Formula & Symmetry & Case & Method & Defect formation energy E_form of a closely spaced antisite pair [eV] \\
\hline
Ag₂VO₂(TaO₄) & P-1 & Ta–V antisite pair, charge: 0 & ML-DFT (r2SCAN) & 0.93 \\
ordered CuSi₀.₅Sn₀.₅ & P6₃/mmc & Cu–Sn antisite pair, charge: 0 & ML-DFT (r2SCAN) & 1.22 \\
Ta33Cr6GaN37 & P21/m & Ga and Cr on each other's sites, charge: 0 & ML-DFT (r2SCAN) & 1.72 \\
Sr₂FeOsO₆ & Fm-3m & Sr–Fe antisite pair, charge: 0 & ML-r2SCAN+U & 4.44 \\
Zn₂AlPN₄ & I-4 & P–N antisite pair, charge: 0 & ML-DFT (r2SCAN) & 5.07 \\
V2Ag & I4/mcm & Ag and V on each other's sites, charge: 0 & ML-DFT (r2SCAN) & 0.77 \\
vanadium aluminium carbide & P6₃/mmc & Al–V antisite pair, charge: 0 & ML-DFT (r2SCAN) & 2.27 \\
Ba₆Cu₇Si & Pm-3m & Ba–Cu antisite pair, charge: 0 & ML-DFT (r2SCAN) & 2.14 \\